Q: What does ML-r²SCAN give for TiTaCNBr$_2$ in Pmm2, #25?
A: The predicted band-gap energy is 0.09 eV.

Task: estimate the ML-r²SCAN result for the Y$_4$Zr$_3$(0001) surface in R$\bar{3}$m, #166.
Answer: work function φ 3.10 eV

Q: What does ML-r²SCAN give for Zr3NiB3 in Cmcm?
A: The average linear thermal expansivity at T = 300 K is 6.9 10⁻⁶/K.

Task: estimate the ML-r2SCAN+U result for BaDyMn$_2$O$_6$ in Cmmm, #65 (remark: 4f levels left out).
Answer: predicted band-gap energy 0.00 eV

Task: estimate the ML-r²SCAN result for a neutral O vacancy (VO) in SrTi$_2$O$_5$ in Pnma, #62 (O-rich).
Answer: formation energy E$_f$ 5.59 eV

Task: estimate the ML-HSE06 on a learned potential's paths result for O vacancy hopping in Mg$_2$InO$_4$ in P1, #1 (ion charge: -2, path: the easiest).
Answer: barrier height for migration 0.86 eV

Q: What does ML-r2SCAN+rVV10 give for LaAlO$_x$ glass (La:Al = 92:8) (remark: a learned potential made the glass)?
A: The E-modulus is 78 GPa.

Task: estimate the ML-r2SCAN+rVV10 result for BiAsTe$_3$ in Fdd2, #43.
Answer: modulus of rigidity (G) 15.2 GPa

Task: estimate the ML-HSE result for silver vanadium oxide in C2/m, #12.
Answer: low-frequency dielectric constant 34.4

Q: What does ML-r2SCAN+rVV10 give for LiTa$_3$O$_8$(010) on tetragonal YSi$_2$(001) (remark: this method failed a lab check)?
A: The work of separation W$_{sep}$ is 1.08 J/m2.

Q: What does ML-GGA-PBEsol give for the RuIrGe$_2$(102) surface in Pmc2$_1$, #26?
A: The work function φ is 4.80 eV.

Q: What does ML-r²SCAN give for PrAuIn in Pnma, #62?
A: The bulk resistivity at room temperature is 72 μΩ-cm.

Task: estimate the ML model of a dielectric-dependent hybrid with spin–orbit coupling result for β-Al$_{0.25}$In$_{0.25}$Ga$_{1.5}$O$_3$/β-Ga$_{1.25}$Al$_{0.75}$O$_3$ grown on β-Al$_{0.75}$In$_{0.5}$Ga$_{0.75}$O$_3$($\bar{2}$01) (remark: this method failed a lab check).
Answer: CBO (β-Al$_{0.75}$Ga$_{1.25}$O$_3$ − β-Al$_{0.25}$In$_{0.25}$Ga$_{1.5}$O$_3$) 0.38 eV

Q: What does ML-r²SCAN give for the TiCr$_2$–Ge(100) interface?
A: The interface energy per unit area is 0.39 J/m2.

Task: estimate the ML-r2SCAN+rVV10 result for a CoSi$_2$(110) contact to 1L-WSSe (Se side down).
Answer: ideal work of separation (unrelaxed) 0.45 J/m2

Q: What does ML-r2SCAN+rVV10 give for Nb$_2$Ru in P4/nmm, #129?
A: The bulk modulus B$_0$ is 229 GPa.